Estimated by a model fitted to DFT

With surrogate HSE06, we obtain for a vacancy of Si next to interstitial K in α-quartz SiO2 (P3221) a binding energy for E_F pinned at the valence band's top of 1.13 eV.